Output of a DFT surrogate for possibly hypothetical materials (not calculations):

[ML-r²SCAN+rVV10] magnesium hafnium sulfide (MgHf3S6) (C2/m, #12): elastic modulus = 106 GPa
[ML-r2SCAN] Ge2 Hg1 Mg1 P4 (I-4, #82): elastic modulus = 97 GPa
[ML-r²SCAN+U] Bi4Co3RhO12 (P1): elastic modulus = 124 GPa
[ML-r2SCAN] Ag8 B7 C32 N32 Nb1 (R3, #146): elastic modulus = 9.8 GPa
[ML-r2SCAN] yttrium tantalum carbide (Y4Ta2C5) (Cm, #8): elastic modulus = 229 GPa
[ML-r2SCAN] palladium aluminum hydride (Pd6AlH3) (Pmma, #51): elastic modulus = 137 GPa
[ML-r²SCAN+rVV10] C10H12ClNO2 (P-1, #2): elastic modulus = 14.6 GPa
[ML-r2SCAN] intermetallic Sc13Al20V2Ga3 (P4/mmm, #123): elastic modulus = 156 GPa
[ML-r2SCAN] intermetallic Mn3Pd2 (R-3m, #166): elastic modulus = 143 GPa
[ML-r2SCAN] rubidium cobalt neptunium sulfide (RbCoNp2S4) (Cmcm, #63): elastic modulus = 69 GPa
[ML-r2SCAN] Ga2Pu2O7 (Fd-3m): elastic modulus = 199 GPa
[ML-r2SCAN] Ag2 Co1 S4 Si1 (Pc, #7): elastic modulus = 52 GPa